Neural-network predictions for real and hypothetical materials.

compound, method, remark, Schottky barrier height for electrons [eV]
"In (001)/CdO (100) stack, coincidence cell 2", ML-r2SCAN+rVV10 with HSE06 band edges, this method failed a lab check, -0.97